## amorphous W64B20N8Si8 at 2.937 g/cm³
ML-r²SCAN results
remark: a learned potential made the glass
static relative permittivity: 16.9

## Ti [P6_3/mmc], isolated Ca impurity
ML-r²SCAN results
solution energy relative to the elemental solute: 2.17 eV

## Ca8O7Te [Pm]
ML-HSE06 results
estimated energy band gap: 2.96 eV

## BiCa2K2Sb [P2_1/c]
ML-r²SCAN+rVV10 results
electron band mass: 0.262 mₑ

## diamond(110) contacted by BeAu
ML-r²SCAN results
specific interfacial energy: 3.73 J/m²

## CaS4Y2 [Pnma], Fe_{S} center
ML-r²SCAN with HSE06 band edges results
remark: further charges may be stable
(0/-1) charge transition level above the VBM: 2.20 eV

## amorphous HfO2 with a Lu3Zr metal gate
ML-r²SCAN results
remark: a learned potential made the glass
work of separation W_sep without relaxation: 4.15 J/m²

## amorphous Hf0.64B0.36O1.192N0.419
ML-r²SCAN results
remark: a learned potential made the glass
static relative permittivity: 15.9